Estimates from a network trained on simulations for materials that may not exist (not simulated directly)

| compound | symmetry | theory | m<sub>e</sub>* [m_e] |
|---|---|---|---|
| beta-NH<sub>4</sub>LiSO<sub>4</sub> | Pna2<sub>1</sub>, orthorhombic | ML-r2SCAN | 0.6 |
| SrY2Sc2O7 | I4/mmm | ML-HSE06 with spin-orbit coupling where it matters, over all directions | 0.8 |